Approximate values: calculated results with some random noise added.

If you need the binding energy (positive if they attract) (W_In(+3) + v_Zn(-1) → W_In–v_Zn(+2)) for the V_{Zn}–W_{In} center in InGaZnO4 (P2/m, no. 10, long-range-ordered alloy) (remark: W_In(+3) may not be converged), approximate PBE0 gives about 1.81 eV.
Entry for Mg on Si's site next to Si on N's site in β-Si3N4 (P63/m): approximate r²SCAN binding energy (positive if they attract) (Mg_Si(-2) + Si_N(-1) → Mg_Si–Si_N(-3)) = -0.90 eV.
Density functional theory with approximate r²SCAN puts the binding energy (positive if they attract) (Mg_Hf(-2) + v_O(+2) → Mg_Hf–v_O(0)) for the V_{O}–Mg_{Hf} center in baddeleyite-type HfO2 at about 1.64 eV.
We consider the Y_{Zr}–La_{Hf} center in HfZrO4 (Pc, no. 7, long-range-ordered alloy), for which the approximate r²SCAN binding energy (positive if they attract) (La_Hf(-1) + Y_Zr(-1) → La_Hf–Y_Zr(-2)) is -0.40 eV.
Note that the approximate HSE06 binding energy (positive if they attract) (P_Ge(+1) + v_Si(-3) → P_Ge–v_Si(-2)) for the V_{Si}–P_{Ge} center in zinc-blende SiGe (long-range-ordered alloy) is 1.46 eV.
The approximate r²SCAN result for the binding energy (positive if they attract) (Be_Ga(-1) + F_O(+1) → Be_Ga–F_O(0)) of the F_{O}–Be_{Ga} center in β-Ga2O3 is 0.67 eV.
